About these data: all values are estimated by a machine-learned model of the named method and are neither calculated nor measured. Some random noise has been added.

Modelling Cd on Ge's site next to Re on Ge's site in diamond-cubic Ge (Fd-3m) with ML-estimated HSE, one finds that the binding energy (positive if they attract) (between neutral defects) is 0.46 eV.
Within the ML-estimated HSE approximation, the total binding energy (energy released on assembling the neutral cluster from isolated neutral defects) for a vacancy with three As and one Mg on neighbouring lattice sites in Si-I takes the value about 7.4 eV.
The ML-estimated HSE number for the binding energy (positive if they attract) (between neutral defects) of the As_O-Nᵢ associate in antiferrodistortive TiSrO₃ is 3.1 eV.
Using ML-estimated HSE, we find that the binding energy (positive if they attract) (between neutral defects) for a pair made of substitutional nickel and platinum at an interstitial site in silicon-I is about 1.9 eV.
